In place of calculations or measurements, all entries below give a machine-learned model's estimate of what the named method would yield. Some random noise has been added.

The ML-predicted r2SCAN+rVV10 value of the relaxed adhesion energy (work per area to split the interface, minimized over which surface keeps the impurity) for an interface holding 10.4 B atoms per square nanometre between Ni(001) and Y2SiO5(001) (X2 oxyorthosilicate structure) (remark: this method failed a lab check: a work of adhesion's change between two substrates) is about 2.1 J/m².
At the ML-predicted r2SCAN level, the relaxed work of adhesion for the Os(0001)/tetragonal zirconia-type ZrO2(101) interface with P at 13.2 atoms per nm² (remark: not checked against measurements) is 0.33 J/m².
In ML-predicted r2SCAN, the work of separation (relaxed, with the impurity staying on whichever surface gives the lower energy) associated with the Bi(0001)/B-type pentoxide-type Nb2O5(111) junction incorporating a sheet density of 2.0e14 H atoms per cm² (remark: not checked against measurements) is about 0.10 J/m2.
Note on Nb(110) in contact with ZrO2(101) (tetragonal zirconia structure) across an interface containing Mn at a coverage of 3/4 ML (remark: this method failed a lab check: a work of adhesion's change between two substrates): relaxed interfacial work of separation with ML-predicted r2SCAN+rVV10 is about 2.4 J/m2.
Note on the Os(0001)/Co2Si-type Ni2Si(210) junction incorporating 5.6 Zr atoms per square nanometre (remark: this method has passed no lab check, and failed one on pairs that react): film-substrate work of separation (including relaxation, with the impurity remaining on the surface where it is more stable) with ML-predicted r2SCAN+rVV10 is 3.82 J/m2.
For SiO2(110) (rutile structure) coated with Bi(0001), with Si at an areal density of 8.7 nm^-2 at the boundary (remark: this method failed a lab check: a work of adhesion's change between two substrates), we find the ML-predicted r2SCAN+rVV10 impurity-modified work of separation to be 0.7 J/m².
The table lists the ML-predicted r2SCAN+rVV10 relaxed work of adhesion for Cu(111) deposited over a sheet density of 5.1e14 C atoms per cm² on trigonal boria-type B2O3(01-11) (remark: this method failed a lab check: a work of adhesion's change between two substrates) as about 0.27 J/m2.
Method: ML-predicted r2SCAN; property: interfacial work of separation; structure: ruthenium diboride-type RuB2(110) coated with Sb(0001), with 8.3e14 Cl atoms per square centimetre at the boundary (remark: not checked against measurements); value: 0.14 J/m2.
For W(110) on CaF2(111) (fluorite structure) with 2.6 atoms/nm² of Cl where the two meet (remark: not checked against measurements), the ML-predicted r2SCAN work of separation is 0.2 J/m2.
Checked the ML-predicted r2SCAN work of separation (relaxed, with the impurity staying on whichever surface gives the lower energy) for the TiN(001)/M′-fergusonite-type YTaO4(010) boundary decorated with 7.5 atoms of Mg per square nanometre (remark: not checked against measurements) and got 0.65 J/m².
The relaxed separation work that ML-predicted r2SCAN+rVV10 assigns to an overlayer of CuZn(110) on C40-type TaSi2(11-21) with 11.3 Cr atoms per square nanometre at the buried interface (remark: this method has passed no lab check, and failed one on pairs that react) is 3.98 J/m².
The ML-predicted r2SCAN+rVV10 data give the relaxed adhesion energy (work per area to split the interface, minimized over which surface keeps the impurity) for Cu(001) bonded to ruthenium diboride-type RuB2(110) with an amount of Cr equivalent to 0.57 ML in between (remark: this method has passed no lab check, and failed one on pairs that react) as 4.2 J/m2.
For a system consisting of a layer of Ni(111) on a substrate of VN(110) (rock salt structure) with 0.50 ML of Cl sandwiched between them (remark: not checked against measurements), the ML-predicted r2SCAN relaxed work of separation is 0.6 J/m2.
ML-predicted r2SCAN+rVV10 predicts the separation energy per unit area (after relaxation, impurity kept on the side that minimizes the energy) for Cu(111) on SnO2(101) (rutile structure) with 8.6 atoms/nm² of S between them (remark: this method failed a lab check: a work of adhesion's change between two substrates) to be about 0.7 J/m2.
Method: ML-predicted r2SCAN+rVV10; property: relaxed separation work; structure: TiB(101) (FeB structure) covered first with 11.5 atoms of S per square nanometre and then with Cr(110) (remark: this method has passed no lab check, and failed one on pairs that react); value: about 1.3 J/m2.
For reference, the ML-predicted r2SCAN work of separation (relaxed separated slabs minus the joined interface, per unit area, with the impurity on its preferred side) for the Cu(001)-on-TaN-ended Ta2N(-12-11) (ε-Fe2N structure) interface carrying a sheet density of 3.9e14 Mn atoms per cm² (remark: not checked against measurements) is 3.1 J/m².
